Formula  Space group  Case  Method  Remark  Result
non-crystalline Se₀.₇₄Ge₀.₁₅Si₀.₁₁  -  -  ML-r2SCAN+D3  a learned potential made the glass  predicted band gap Eg excluding band-tail states 1.86 eV
monoclinic MnHg₉Te₉S  C2, no. 5  neutral vacant sulfur site, S-rich chemical potentials  ML-r2SCAN+rVV10  -  ΔEf 1.59 eV
TiAl(101) deposited on MgF₂(110)  -  -  ML-r2SCAN+rVV10 with HSE06 band edges  -  Ec − EF at the interface 2.45 eV
In₀.₈₇₅Ga₀.₁₂₅As–In₀.₃₇₅Al₀.₅Ga₀.₁₂₅As₀.₅Sb₀.₅ heterointerface on a (110) GaAs₀.₅P₀.₅ substrate  -  -  ML-HSE06 + SOC  this method failed a lab check  conduction band offset of In₀.₃₇₅Al₀.₅Ga₀.₁₂₅As₀.₅Sb₀.₅ with respect to In₀.₈₇₅Ga₀.₁₂₅As 0.48 eV
monoclinic ordered Cu₂AgB₃Te₄.₅Se₁.₅  C2, no. 5  -  ML-r2SCAN  without LO-TO splitting  highest optical phonon frequency at Γ 600 cm⁻¹
Sr0.5Ca0.5Hf0.25Sn0.75O3/LaAl0.5Y0.5O3 on BaSn0.5Ge0.5O3(001)  -  -  an ML model of a dielectric-dependent hybrid + SOC  this method failed a lab check  conduction band offset of LaAl₀.₅Y₀.₅O₃ with respect to Sr₀.₅Ca₀.₅Hf₀.₂₅Sn₀.₇₅O₃ 1.87 eV
cubic MgSc₅Se₈  F4̄3m, no. 216  (100) slab  ML-r2SCAN  -  surface formation energy 0.50 J m⁻²
non-crystalline silicon strontium oxynitride (Sr/(Si+Sr) = 0.17, N/(N+O) = 0.17)  -  -  an ML model of a learned potential  -  density 2.81 g/cm3
non-crystalline La₀.₇₅Hf₀.₀₉Al₀.₀₉Ti₀.₀₇O₁.₅₈  -  -  ML-r2SCAN with HSE06's shift  a learned potential made the glass; this method failed a lab check  predicted Tauc gap 4.84 eV
orthorhombic ordered Ba₃.₅Sr₀.₅NbInO₈  Cmmm, no. 65  -  ML-HSE06  -  optical permittivity ε_opt 3.98
monoclinic BaPt₄As₆  C2/c, no. 15  (001) slab, from the bulk band edges  ML-HSE06  -  ionization potential 4.05 eV
orthorhombic antimony sesquioxide (Sb₂O₃)  Pccn, no. 56  substitutional germanium impurity at the antimony site  ML-DD-RSH-CAM  further charges may be stable  E(0/−1) - E_VBM 1.37 eV